{"formula": "ordered HgSe0.25S0.75", "sg": "P3121", "case": "H_{i} center", "xc": "an ML model of the study of a defect (r2SCAN+rVV10, against HSE06's band edges, with one trapped carrier's self-interaction removed)", "remark": "further charges may be stable", "defect formation energy at mid-gap under the most favorable growth conditions [eV]": 0.85}